Zr5AlSi3N5 (Fd-3m); ML-r²SCAN; formation energy: -1.32 eV per atom
Pt3Si (Pm-3n), (100) surface; ML-r²SCAN; work function: 5.24 eV
In0.5Ga0.5As0.0625Sb0.9375/In0.3125Ga0.6875Sb on GaAs(001); ML-HSE06+SOC (remark: this method failed a lab check); electron barrier from the first layer into the second: 0.12 eV
In0.625Ga0.375As0.25P0.75/AlAs0.5Sb0.5 on In0.375Al0.625As(001); ML-HSE06+SOC (remark: this method failed a lab check); electron barrier from the first layer into the second: 0.53 eV
Hf2Y2O5Te2 (No. 139), Zr on the Y site (Zr_Y); ML-r²SCAN with HSE06 band edges (remark: further charges may be stable); transition level above valence band (+1/0): 1.45 eV
Sn2Lu2O7 (No. 146); ML-PBEsol+U (remark: without LO-TO splitting); highest zone-center phonon: 715 cm⁻¹
Bi2AlRb3 (No. 72), antisite Bi on the Rb sublattice (Bi_Rb); ML-r²SCAN+rVV10 with HSE06 band edges (remark: further charges may be stable); transition level above valence band (0/-1): 0.68 eV
NbTi3Pt3O12 (No. 107); ML-HSE06; predicted band gap: 0.00 eV